Estimates from a network trained on simulations for real and hypothetical materials.

Calculations on the Hf2Ta2Ga3(20-21) surface (space group P6/mmm) with an ML model of the study of adsorption in HSE06+D4 (starting from r²SCAN's structures) yield an adsorption energy of H by HSE06+D4 of -1.39 eV.